Properties predicted by machine learning for real and hypothetical materials:

* P6/mmm SrPd5(0001) on P63/mmc MnTe(11-20): ML-r2SCAN+rVV10 with HSE06 band edges (remark: this method failed a lab check) n-type SBH 0.73 eV
* film of MoN(11-20) [P63mc] on YOF(0001) [R-3m]: ML-r2SCAN+rVV10 with HSE06 band edges (remark: this method failed a lab check) n-type SBH 2.25 eV
* film of HfRu(111) [Pm-3m] on HfSiO4(100) [I41/amd]: ML-r2SCAN+rVV10 with HSE06 band edges (remark: this method failed a lab check) n-type SBH 2.25 eV
* film of ZrAl3(001) [I4/mmm] on As2Te3(100) [C2/m]: ML-r2SCAN+rVV10 with HSE06 band edges (remark: this method failed a lab check) n-type SBH 0.22 eV
* Pnma SrRuO3(010) on Cc Cu2SiS3(010): ML-r2SCAN+rVV10 with HSE06 band edges (remark: this method failed a lab check) n-type SBH 1.47 eV
* film of TaMoN(001) [P4/nmm] on In4Se3(010) [Pnnm]: ML-r2SCAN+rVV10 with HSE06 band edges (remark: this method failed a lab check) n-type SBH -0.12 eV
* film of Cr(100) [Im-3m] on Ba3TiS5(001) [I4/mcm], lattice match 2: ML-r2SCAN+rVV10 with HSE06 band edges (remark: this method failed a lab check) n-type SBH 0.43 eV
* film of Hf2S(0001) [P63/mmc] on TbVO4(100) [I41/amd]: ML-r2SCAN+rVV10 with HSE06 band edges (remark: this method failed a lab check; 4f levels left out) n-type SBH 0.36 eV